Properties predicted by machine learning (not simulated directly)

With ML-r2SCAN, we obtain for Mn2TiS4 in Imma, No. 74 an estimated band gap of 0.00 eV.
Calculations on Li4PtPuO6 in C2 with ML-HSE06 yield an estimated band gap of 2.79 eV.
Calculations on 2L-WAg2S4 with ML-r2SCAN+rVV10 (remark: this method failed a lab check) yield a work of separation of 0.235 J/m².
With ML-r2SCAN, we obtain for Cu3As2Pd2Pt3 in Amm2, No. 38 a shear modulus of 42.7 GPa.
With ML-r2SCAN+rVV10, we obtain for single-layer ZrNCl supported on ZrSiSe a unrelaxed work of separation of 0.23 J/m².
With ML-r2SCAN+rVV10 with HSE06 band edges, we obtain for Pd(111)/CuAlS2(101) (remark: this method failed a lab check) an electron barrier of 1.94 eV.
Calculations on a-Sn16.8La14.3Si4.6O64.3 with ML-r2SCAN (remark: a learned potential made the glass) yield a static dielectric constant of 16.9.
Calculations on a-In29.3Mg6.6Ga5.4O58.7 with ML-r2SCAN+rVV10 (remark: a learned potential made the glass) yield a density of 6.25 g/cm³.
Calculations on TiNi3 on c-BN(110) with ML-r2SCAN yield an interface energy of 3.64 J/m².
With ML-r2SCAN+rVV10, we obtain for La2BiTe in Amm2, No. 38 a formation energy of -1.54 eV per atom.
Calculations on a β-(In0.125Ga0.875)2O3/β-AlIn0.5Ga0.5O3 heterostructure on β-Al1.5In0.5O3(010) with an ML model of a dielectric-dependent hybrid + spin-orbit coupling (remark: this method failed a lab check) yield a hole barrier from the first layer into the second of 0.02 eV.
Calculations on a-La35.6Al8.9O33.3N22.2 with ML-r2SCAN+rVV10 (remark: a learned potential made the glass) yield a Young's modulus of 77 GPa.
With ML-r2SCAN, we obtain for La2Zn9Co11Cu2Sb3 in P4/nmm, No. 129 a shear modulus of 48.1 GPa.
Calculations on a neutral Te vacancy in Ag2MgSnTe4 in I-4, No. 82 (μ_Te at the Te-rich limit) with ML-r2SCAN yield a formation energy of 1.76 eV.
Calculations on Mo(110)/MgO2H2(0001) with ML-r2SCAN+rVV10 with HSE06 band edges (remark: this method failed a lab check) yield an electron barrier of 4.30 eV.
Calculations on a-BC4 (mass density 2.356 g cm⁻³) with ML-r2SCAN+rVV10 (remark: a learned potential made the glass) yield a Young's modulus of 309 GPa.